Estimates, from a fitted model

ML-estimated Debye temperature of GaSb2As3 is 272 kelvin at RT.